# ML estimates for materials that may not exist (not simulated directly)

Calculations on Tl₃HgZn₂Cl₉ in #164 with ML-DFT-r2SCAN yield a predicted band gap of 2.43 eV.